Estimates, from a fitted model

ML-estimated thermal conductivity κ [W/(m K)]
Sr₃Yb₄O₉ = 2.93
Nb₀.₈₈₅BSi = 32.0
Sc₀.₀₃Al₀.₉₇N = 34.5
InCl₃ = 1.69
Tl₂SiSe₃ = 0.449
Nd₁.₉₉Pr₀.₀₁Si₂O₇ = 1.28
Fe₀.₁₇Zr₀.₈₅Nb₀.₁₅Se₂ = 1.22
Ni₀.₉₂Y₀.₀₈P₄ = 7.4